Estimates for ideal, clean interfaces

Pt2Ge(10-10) [P-62m] covered by Cr3C(001) [Pnma] / estimated r2SCAN+rVV10 / ideal work of separation (W_sep) 4.69 J/m2
Ag(001) on IrSi(011) (MnP structure) / estimated r2SCAN+rVV10 (remark: this method has passed no lab check, and failed one on pairs that react) / separation work 2.28 J/m2
ZrSi(001) [Cmcm] covered by CuS(0001) [P6_3/mmc] / estimated r2SCAN+rVV10 / ideal work of separation (W_sep) 2.14 J/m2
NaInS2(10-14) [R-3m] covered by ThIr5(10-10) [P6/mmm] / estimated r2SCAN+rVV10 (remark: this method failed a lab check: work of separation) / ideal work of separation (W_sep) 1.91 J/m2